Formula	Symmetry	Functional	Formation energy per atom [eV per atom]
InNb$_3$Ir$_4$	Pm$\bar{3}$m, cubic	ML-PBEsol	-0.32
PdHfOsRh	F$\bar{4}$3m, cubic	ML-r2SCAN	-0.40